Output of a DFT surrogate for possibly hypothetical materials (not first-principles results)

1. Cr3Si4(PO4)6 in No. 2: ML-r²SCAN+U distance to the next valence band of its spin 0.042 eV
2. ZrNiGa in No. 189: ML-DFT-r2SCAN plasmonic quality −ε1/ε2 at 633 nm 0.00
3. KZn2(BO3)Cl2 in No. 155, hydrogen interstitial, under the most favorable growth conditions for the defect: ML-r²SCAN with HSE06 band edges (remark: further charges may be stable) formation energy with Fermi level at valence band top (charge 0) 2.90 eV
4. BaPbMn2O6 in No. 194, at 300 kelvin: ML-r²SCAN+U frequency below which heat is carried (50%) 73.7 cm-1
5. SrAu6In2Ca2 in No. 12: ML-DFT-r2SCAN absorption of a small sphere in water (400 to 700 nm) 26.9 μm²/μm³
6. DyBiO3 in No. 62: ML-DFT-r2SCAN hole density of states mass 2.35 m_e
7. In2ThCl6 in No. 14: ML-r²SCAN+rVV10 predicted least direct gap slope with log volume 2.18 eV
8. MgZnSe2 in Pna21: ML-r²SCAN+rVV10 predicted band gap with spin-orbit coupling 2.50 eV
9. ScSr2SnAg2Au2 in No. 115: ML-DFT-r2SCAN colour CIELAB (L*) 77.4
10. Y12Bi4BAsO31 in No. 26: ML-r²SCANh density 6.33 g/cm³
11. LaY5Zn2Au2 in No. 107: ML-DFT-r2SCAN interband ε2 (0.75 eV) 48.5
12. Au6Zn2Si in No. 166: ML-DFT-r2SCAN cohesive energy 3.18 eV/atom